Calculated results with some random noise added

| Crystal | Symmetry | Case | Functional | Result |
|---|---|---|---|---|
| monoclinic HfO2 | - | Zr atom occupying a Hf site beside Sc in place of one Hf atom | approximate HSE06 | binding energy when E_F lies at mid-gap 0.09 eV |
| alpha-Al2O3 | R-3c | nearest-neighbour configuration of the Si_Al substitutional defect and a single Ti atom replacing Al | approximate HSE06 | transition level for -1/-2 relative to the VBM 7.58 eV |